Surrogate-model predictions for materials that may not exist

ML-r2SCAN run on La₁₂Mg₃Ga₄Fe₂Co₁₁ in R3̄m finished: elastic stiffness constant C12 = 40 GPa
ML-r2SCAN+rVV10 run on SrZnSb₂ in I4/mmm finished: reflectance (λ = 450 nm) = 41.5 %
ML-r2SCAN run on La₂PtAgZn in P2₁/m finished: elastic stiffness constant C12 = 55 GPa
ML-r2SCAN run on La₂Mg₃Zn₃Ge₃ in P6̄2m finished: ε2^inter(5 eV) = 7.10
ML-r2SCAN run on Y₆Sn₆Te₈Se₇ in Immm finished: Eg (r2SCAN, no SOC) = 0.51 eV
ML-r2SCAN+rVV10 run on ZrNb₅Zn₂ in P4̄m2 finished: DOS at the Fermi level = 1.18 per eV per atom
ML-r2SCAN run on La₂Pt₂Sn in Cmmm finished: ε2^inter(5 eV) = 8.8
ML-r2SCAN run on Ca₃In₉Si₆Ag₅ in P4/nmm finished: bandwidth of hyperbolic dispersion = 0.001 eV
ML-r2SCAN run on Pr₃Ti₄Sn₄ in Immm finished: root mean square (RMS) electron velocity on the Fermi surface = 2.37 ×10⁵ m/s
ML-r2SCAN+U+rVV10 shifted to the HSE06 gap run on CsNi₄Ir₃Cl₁₅F₃ in P4/mbm finished: refractive index nc at 589 nm = 2.02
ML-HSE06 run on Zr₅Se₈ in C2/m finished: predicted energy gap including spin-orbit interaction = 0.00 eV
ML-r2SCAN+rVV10 shifted to the HSE06 gap run on Na₃Bi in P6₃/mmc finished: ideal solar cell efficiency for a 0.5 μm thick absorber with direct absorption only = 7.3 %
ML-r2SCAN, against HSE06's band edges run on CaZnSi₂P₄ in I4̄, point defect Inᵢ finished: depth of the defect's deepest level from the nearer band edge = 0.54 eV
ML-HSE06 run on CaLaH₅ in P4/mmm finished: optical polarizability = 10.4 Å³ per formula unit
ML-r2SCAN run on Y3CuO6 in P2/m finished: zero-point energy (ZPE) = 62.3 meV atom⁻¹
ML-r2SCAN run on Tm₅Ni₂Pd in I4/mcm finished: average imaginary part of the interband relative permittivity (800–2500 nm) = 43.9
ML-r2SCAN run on MoPd₈WSeS in Cmcm finished: elastic stiffness constant C11 = 196 GPa
ML-HSE06 run on SnBr in P63/mmc finished: total magnetic moment per atom = 0.000 μB per atom
ML-r2SCAN run on Li₃RuO₄ in P2/c, absolute temperature 300 K finished: median group velocity of heat-carrying phonons = 3.81 km/s
ML-r2SCAN and r2SCAN+rVV10 run on Cs₂Se in Fm3̄m finished: highest polar LO phonon frequency = 129 cm-1
ML-r2SCAN run on SrGeO₂ in Pbcm finished: atomization energy per atom = 5.08 eV per atom
ML-r2SCAN + spin-orbit coupling run on BiPS4 in P-1 finished: conduction-electron spin splitting = 0.0 meV
ML-r2SCAN run on Y₇Ru₂Bi₂ in Imm2 finished: density of states at the Fermi level = 0.565 per eV per atom
ML-r2SCAN run on Na₅Mn₂Se₄Br in I4mm, absolute temperature 300 K finished: τ_median of heat-conducting phonons = 7.9 ps
ML-r2SCAN run on IrCo₃ in P6₃/mmc finished: abs(P(EF)) = 57.1 %
ML-r2SCAN run on Th₂Rh₄AgAs₃ in P4̄m2 finished: transverse sound velocity = 2.03 km/s
ML-r2SCAN run on Pm₃Pt in Cmcm finished: resistivity–mean free path product (ρλ) = 21.9 ×10⁻¹⁶ Ω m²
ML-r2SCAN+rVV10 run on C13H11Cl3O7 in P21 finished: electron DOS effective mass = 9.4 m0
ML-r2SCAN run on CaScBi₂ in R3̄m, point defect V_Sc×, Sc-rich chemical potentials finished: change in net magnetisation = -0.01 Bohr magnetons
ML-r2SCAN run on Zn₄SbAl₅Se₁₂ in P1 finished: predicted Eg^dir = 1.84 eV
ML-r2SCAN run on La₅Ag₅Te₂Se₃O₅ in P4bm finished: hole effective mass along the c axis = 2.89 m0
ML-r2SCAN+rVV10 shifted to the HSE06 gap run on BiCr₂O₇(O₃) in P2₁/m finished: Δn (long-wavelength limit) = 0.157